TcGeSe3 (R-3), N on Se's site by ML-DD-RSH-CAM (remark: further charges may be stable) => (+/0) defect level above the top of the valence band 0.19 eV